Crystal	Space group	Case	Theory	Remark	Transition level above valence band (0/-1) [eV]
GaP	P6_3mc	P vacancy	ML-r2SCAN+rVV10 with HSE06 band edges	further charges may be stable	1.10
Sr2CS4	I4/mmm	C self-interstitial	ML-HSE06 hybrid DFT	further charges may be stable	1.93
Ge	P6_3/mmc	Zn substitutional	ML-r2SCAN with HSE06 band edges	further charges may be stable	0.00
C12H16N6O2	C2/c	Al substituting for C	ML-r2SCAN+rVV10 with HSE06 band edges	further charges may be stable	2.47